Surrogate-model predictions

Formula, Symmetry, System, Theory, Binding energy (positive if they attract) (H_i(+1) + Ni_i(+1) → H_i–Ni_i(+2)) [eV]
4H-SiC, "P6_3mc, #186", interstitial hydrogen adjacent to interstitial nickel, ML-estimated DFT-HSE06, -0.19